| Compound | Theory | Remark | Elastic modulus [GPa] |
|---|---|---|---|
| non-crystalline C95As5 (mass density 3.218 g cm⁻³) | ML-r2SCAN+rVV10 | a learned potential made the glass | 674 |